Surrogate-model predictions

film of CuTe (001) [Pmmn] on ZrPtGe (100) [Pnma] / ML-predicted r2SCAN+rVV10 / work of interfacial separation 2.25 J m⁻²
I4/mcm Cr5B3(101) on R3c BiFeO3(11-20) / ML-predicted r2SCAN+rVV10 (remark: this method failed a lab check: work of separation) / work of interfacial separation 3.49 J m⁻²
Pnnm InS(100) on I41/a SrMoO4(001) / ML-predicted r2SCAN+rVV10 / work of interfacial separation 0.3 J m⁻²
film of K2S (110) [Fm-3m] on K2UO4 (001) [I4/mmm] / ML-predicted r2SCAN+rVV10 / work of interfacial separation 0.29 J m⁻²
film of AuZn (111) [Pm-3m] on HfS2 (0001) [P-3m1] / ML-predicted r2SCAN+rVV10 (remark: this method failed a lab check: work of separation) / work of interfacial separation 0.63 J m⁻²
film of Pt2Si (101) [I4/mmm] on Ti3InN (111) [Pm-3m] / ML-predicted r2SCAN+rVV10 / work of interfacial separation 3.68 J m⁻²
film of Li (111) [Im-3m] on LaCuOSe (101) [P4/nmm] / ML-predicted r2SCAN+rVV10 (remark: this method failed a lab check: work of separation) / work of interfacial separation 1.13 J m⁻²
film of HfGe2 (010) [Cmcm] on YSi2 (103) [I4_1/amd] / ML-predicted r2SCAN+rVV10 / work of interfacial separation 2.28 J m⁻²
Fm-3m YB12(110) on Pm-3n W(110) / ML-predicted r2SCAN+rVV10 / work of interfacial separation 6.81 J m⁻²
Im-3m W(110) on R-3m Sr3V2O8(01-12) / ML-predicted r2SCAN+rVV10 (remark: this method failed a lab check: work of separation) / work of interfacial separation 1.15 J m⁻²
RuO2 (110) covered by Mg (0001) / ML-predicted r2SCAN+rVV10 (remark: this method has passed no lab check, and failed one on pairs that react) / work of separation (WoS) 3.27 J m⁻²
film of BN (110) [F-43m] on ZrS2 (0001) [P-3m1] / ML-predicted r2SCAN+rVV10 / work of interfacial separation 0.3 J m⁻²
film of PtS (112) [P4_2/mmc] on C (100) [Fd-3m] / ML-predicted r2SCAN+rVV10 / work of interfacial separation 2.23 J m⁻²
Fd-3m C(110) on Pnma LaLuO3(001) / ML-predicted r2SCAN+rVV10 / work of interfacial separation 2.53 J m⁻²
film of Ti3InN (110) [Pm-3m] on Sr (10-10) [P6_3/mmc] / ML-predicted r2SCAN+rVV10 / work of interfacial separation 1.94 J m⁻²
film of CoSi (111) [P2_13] on PtTe2 (0001) [P-3m1] / ML-predicted r2SCAN+rVV10 / work of interfacial separation 1.73 J m⁻²
P63/mmc TaS2(0001) on P63/mmc Na3As(0001) / ML-predicted r2SCAN+rVV10 (remark: this method failed a lab check: work of separation) / work of interfacial separation 0.92 J m⁻²
film of ScPdSb (110) [F-43m] on GaP (110) [F-43m] / ML-predicted r2SCAN+rVV10 / work of interfacial separation 1.35 J m⁻²
film of RhSi (111) [P2_13] on TiO2 (110) [P4_2/mnm] / ML-predicted r2SCAN+rVV10 (remark: this method failed a lab check: work of separation) / work of interfacial separation 1.05 J m⁻²
Fm-3m DyH2(111) on F-43m InSb(111)B / ML-predicted r2SCAN+rVV10 (remark: this method failed a lab check: work of separation) / work of interfacial separation 1.21 J m⁻²
film of LaSb (100) [Fm-3m] on ZrPtGe (001) [Pnma] / ML-predicted r2SCAN+rVV10 / work of interfacial separation 1.85 J m⁻²
film of WB (001) [I4_1/amd] on LaZn (111) [Pm-3m] / ML-predicted r2SCAN+rVV10 / work of interfacial separation 2.85 J m⁻²
film of ZnS (110) [F-43m] on ZnAs2 (100) [P2_1/c] / ML-predicted r2SCAN+rVV10 / work of interfacial separation 0.33 J m⁻²
Immm RbO(001) on Pnnm OsAs2(101) / ML-predicted r2SCAN+rVV10 / work of interfacial separation 0.46 J m⁻²
film of Pd (111) [Fm-3m] on RbLaS2 (0001) [R-3m] / ML-predicted r2SCAN+rVV10 (remark: this method failed a lab check: work of separation) / work of interfacial separation 0.35 J m⁻²
film of CsCl (100) [Pm-3m] on Li2Se (110) [Fm-3m] / ML-predicted r2SCAN+rVV10 / work of interfacial separation 0.6 J m⁻²
film of Ga2AsP (100) [P-4m2] [zincblende (110)] on BiNbO4 (010) [Pnna] / ML-predicted r2SCAN+rVV10 / work of interfacial separation 0.48 J m⁻²
film of TaSi2 (10-10) [P6_422] on Ru5Si3 (010) [Pbam] / ML-predicted r2SCAN+rVV10 / work of interfacial separation 4.67 J m⁻²
film of MoO2 (101) [P4_2/mnm] on AlP (110) [F-43m] / ML-predicted r2SCAN+rVV10 (remark: this method failed a lab check: work of separation) / work of interfacial separation 1.35 J m⁻²
ZrSi2 (001) covered by La (111) / ML-predicted r2SCAN+rVV10 (remark: this method has passed no lab check, and failed one on pairs that react) / work of separation (WoS) 2.5 J m⁻²
P2/c ScNbO4(110) on Pca21 ZrO2(100) / ML-predicted r2SCAN+rVV10 / work of interfacial separation 1.88 J m⁻²
film of MoO2 (001) [P4_2/mnm] on Ag2BaGeS4 (001) [I-42m] / ML-predicted r2SCAN+rVV10 (remark: this method failed a lab check: work of separation) / work of interfacial separation 0.93 J m⁻²